Provenance: each value below was estimated by a machine-learned model emulating the named method, and none was calculated or measured. Some random noise has been added.

The value we adopt for the ML-estimated r2SCAN meta-GGA segregation energy (dopant energy at the best interface site minus that inside the semiconductor) of interstitial Sc at the silicon(001) face beneath a layer of barium monosilicide (remark: an idealized interface) is -2.3 eV.
Evaluating the binding energy for neutral pair from neutral constituents (isolated defects minus complex) for C on Ge's site next to Ta on Ge's site in diamond-cubic Ge (Fd-3m) with ML-estimated HSE06 hybrid DFT gives about 1.67 eV.
The ML-estimated r2SCAN meta-GGA data give the dopant segregation energy (positive if the dopant prefers the semiconductor interior to every interface site) for Al occupying one Si site in the interfacial region of Pd2B (relaxed from COD 1511294)/silicon(001) (remark: an idealized interface) as -1.8 eV.
At the ML-estimated HSE06 hybrid DFT level, the binding energy of the added interstitial for the vacancy-centred BiV cluster in silicon-I after capturing one Co atom in an interstitial position (remark: all defects neutral) is 2.87 eV.
The ML-estimated r2SCAN+rVV10 value of the relaxed interfacial work of separation for rhenium(0001) on tungsten trioxide (010) (monoclinic tungsten trioxide structure) with 4.5 atoms/nm² of O where the two meet (remark: this method failed a lab check: a work of adhesion's change between two substrates) is 1.1 J/m2.
ML-estimated HSE06 hybrid DFT predicts the pairing energy (neutral pair from neutral constituents, energy cost of separating the pair) for a substitutional carbon atom adjacent to a substitutional vanadium atom in Si-I to be 1.0 eV.
For the interfacial segregation energy (energy at the preferred interface site, taking the semiconductor interior as zero) for substitutional Sb sitting between the platinum digermanide (CaCl2 type) film and the silicon(001) surface (remark: an idealized interface), the ML-estimated r2SCAN meta-GGA value is -1.3 eV.
ML-estimated r2SCAN+rVV10 | the lead(001)/Al-terminated Ti2AlN(0001) (211 MAX structure) stack with 2/3 ML of Cl between the layers (remark: this method has passed no lab check, and failed one on pairs that react) | separation energy per unit area (after relaxation, impurity kept on the side that minimizes the energy) | 0.6 J/m2
ML-estimated r2SCAN+rVV10 | chromium(110) bonded to titanium nitride (110) (rock salt structure) with 2.6 atoms of N per square nanometre in between (remark: this method has passed no lab check, and failed one on pairs that react) | relaxed separation work (lower of the values for leaving the impurity on the film or on the substrate) | about 3.0 J/m2
In this work, the Eb for neutral defects (> 0 is attractive) for a F atom occupying a Te lattice site next to a Pd atom occupying a Cd lattice site in zinc-blende cadmium telluride (F-43m) at the ML-estimated HSE06 hybrid DFT level is about 0.6 eV.
We report the ML-estimated HSE06 hybrid DFT total neutral-cluster binding energy for the vacancy-dopant cluster Se2As2V in diamond-cubic Ge (Fd-3m) as about 7.5 eV.
The E$_{bind}$ (energy released on pairing) for neutral pair from neutral constituents that ML-estimated HSE06 hybrid DFT assigns to the Zr$_{Ge}$–Na$_{i}$ complex in zinc-blende Si$_{0.5}$Ge$_{0.5}$ (F-43m, #216, alloy in an ordered configuration) is 1.04 eV.
Next is Ti on Ge's site next to interstitial Al in diamond-cubic Ge (Fd-3m), where ML-estimated HSE06 hybrid DFT puts the binding energy (positive if they attract) (between neutral defects) at about 1.23 eV.
Density functional theory with ML-estimated HSE06 hybrid DFT puts the binding energy of the complex (energy cost of separating the pair) for neutral defects for the Ag<sub>i</sub>–S<sub>i</sub> complex in germanium at 0.9 eV.
Within the ML-estimated HSE06 hybrid DFT approximation, the trap binding energy (last interstitial only, all species neutral, positive if trapped) for interstitial Pt trapped by a single N2V defect in diamond-cubic Ge takes the value 3.1 eV.
When one Mo atom in an interstitial position at the interface that silicon(111) forms with titanium diboride (remark: an idealized interface) is treated with ML-estimated r2SCAN meta-GGA, the segregation energy (dopant energy at the best interface site minus that inside the semiconductor) is about -2.3 eV.
ML-estimated r2SCAN meta-GGA predicts the interfacial dopant segregation energy for the Co_i defect at the buried interface of niobium (bcc)-covered silicon(001) (remark: an idealized interface) to be -2.92 eV.
